P42/mnm SnO2(100) on P42/mnm MgSb2O6(100) / ML-r²SCAN+rVV10 with HSE06 band edges / valence-band offset (SnO2 minus MgSb2O6): 0.07 eV
tetragonal RbAlF4(100)/cubic BaS(100) heterojunction / ML-r²SCAN+rVV10 with HSE06 band edges / valence-band offset (RbAlF4 minus BaS): -4.93 eV
monoclinic ScNbO4(010)/tetragonal PrSF(001) heterojunction / ML-r²SCAN+rVV10 with HSE06 band edges (remark: 4f levels left out) / valence-band offset (ScNbO4 minus PrSF): -1.86 eV
α-Bi2Ti4O11(201)/cubic GeTe(110) heterojunction / ML-r²SCAN+rVV10 with HSE06 band edges / valence-band offset (Bi2Ti4O11 minus GeTe): -3.40 eV
tetragonal MnO2(110)/tetragonal Sr2ZnN2(001) heterojunction / ML-r²SCAN+rVV10 with HSE06 band edges / valence-band offset (MnO2 minus Sr2ZnN2): -1.10 eV
orthorhombic BaAu2P4(001)/orthorhombic CsPbBr3(010) heterojunction / ML-r²SCAN+rVV10 with HSE06 band edges / valence-band offset (BaAu2P4 minus CsPbBr3): 0.38 eV
Pbcn Rh2S3(001) on F-43m NbRuSb(110) / ML-r²SCAN+rVV10 with HSE06 band edges / valence-band offset (Rh2S3 minus NbRuSb): -0.06 eV
Pnnm RuAs2(101) on P21/c La2Si2O7(011) / ML-r²SCAN+rVV10 with HSE06 band edges / valence-band offset (RuAs2 minus La2Si2O7): 2.38 eV
cubic NaBr(110)/skutterudite CoSb3(110) heterojunction / ML-r²SCAN+rVV10 with HSE06 band edges / valence-band offset (NaBr minus CoSb3): -3.40 eV
α-Mg3Sb2(10-11)/trigonal TiS2(0001) heterojunction, fit 2 / ML-r²SCAN+rVV10 with HSE06 band edges / valence-band offset (Mg3Sb2 minus TiS2): 0.42 eV
I-42d ZnSnAs2(100) on Fm-3m CaF2(111) / ML-r²SCAN+rVV10 with HSE06 band edges / valence-band offset (ZnSnAs2 minus CaF2): 5.48 eV
cubic RbI(100)/orthorhombic CuSbS2(001) heterojunction / ML-r²SCAN+rVV10 with HSE06 band edges / valence-band offset (RbI minus CuSbS2): -0.85 eV
cubic NaBr(100)/monoclinic InGa3N4(010) [wurtzite (11-20)] heterojunction / ML-r²SCAN+rVV10 with HSE06 band edges / valence-band offset (NaBr minus InGa3N4): -1.80 eV
rhombohedral SrCeN2(10-14)/rhombohedral InF3(01-12) heterojunction / ML-r²SCAN+rVV10 with HSE06 band edges / valence-band offset (SrCeN2 minus InF3): 5.56 eV
tetragonal PrOBr(001)/cubic BP(110) heterojunction / ML-r²SCAN+rVV10 with HSE06 band edges (remark: 4f levels left out) / valence-band offset (PrOBr minus BP): -1.67 eV
cubic Cu3TaS4(110)/hexagonal MoS2(0001) heterojunction / ML-r²SCAN+rVV10 with HSE06 band edges / valence-band offset (Cu3TaS4 minus MoS2): 0.44 eV
tetragonal AgAlSe2(101)/orthorhombic P(010) heterojunction / ML-r²SCAN+rVV10 with HSE06 band edges / valence-band offset (AgAlSe2 minus P): -1.18 eV
P21/c BaO2H2(001) on I-42d CuGaSe2(101) / ML-r²SCAN+rVV10 with HSE06 band edges / valence-band offset (BaO2H2 minus CuGaSe2): -1.97 eV
double perovskite Ca3WO6(10-1)/monoclinic BiVO4(010) heterojunction / ML-r²SCAN+rVV10 with HSE06 band edges / valence-band offset (Ca3WO6 minus BiVO4): -0.52 eV
wolframite InNbO4(110)/perovskite SrBiO3(010) heterojunction / ML-r²SCAN+rVV10 with HSE06 band edges / valence-band offset (InNbO4 minus SrBiO3): -2.03 eV
tetragonal CuInS2(101)/orthorhombic GeF2(011) heterojunction / ML-r²SCAN+rVV10 with HSE06 band edges / valence-band offset (CuInS2 minus GeF2): 1.74 eV
Pnnm RuP2(101) on Fm-3m PbTe(100) / ML-r²SCAN+rVV10 with HSE06 band edges / valence-band offset (RuP2 minus PbTe): -0.03 eV
R3m GeTe(11-20) on Cmc21 BaZnF4(010) / ML-r²SCAN+rVV10 with HSE06 band edges / valence-band offset (GeTe minus BaZnF4): 4.61 eV
orthorhombic GeSe(001)/rhombohedral RbNdO2(10-14) heterojunction / ML-r²SCAN+rVV10 with HSE06 band edges (remark: 4f levels left out) / valence-band offset (GeSe minus RbNdO2): 1.76 eV